Estimated by a model fitted to DFT

crystal & method & interfacial work of separation [J/m^2] \\
\hline
I-42d AgGaSe2(110) on I41/amd ThCl4(101) & surrogate r²SCAN+rVV10 & 0.29 \\